crystal; functional; interface energy [J/m^2]
V3Si on BAs(110); ML-r²SCAN; 1.13
interface between Mo3Si and CdZnTe2 (001); ML-r²SCAN; 1.64
interface between V2H and ZnS (110); ML-r²SCAN; 0.67
TaSn2 on CdZnTe2(110); ML-r²SCAN; 0.84
interface between ErGa2 and Si (100), with O segregated at the interface; ML-r²SCAN; -0.17
interface between Hf2Ga3 and Ga2AsP (001); ML-r²SCAN; 0.70
YAg on Si(111); ML-r²SCAN; -0.29
interface between Ti2Pd and InAs (110); ML-r²SCAN; 0.13